Output of a DFT surrogate for real and hypothetical materials (not first-principles results).

[ML-r²SCAN+rVV10] ZrTe2/1L MoTe2 contact: unrelaxed work of separation W_sep = 0.27 J/m^2
[ML-r²SCAN+rVV10] Rh(111)/1L BiOBr contact: unrelaxed work of separation W_sep = 0.60 J/m^2
[ML-r²SCAN+rVV10] Ta(111)/1L GaSe contact: unrelaxed work of separation W_sep = 5.28 J/m^2
[ML-r²SCAN+rVV10] Ag(100)/1L MoSe2 contact: unrelaxed work of separation W_sep = 0.75 J/m^2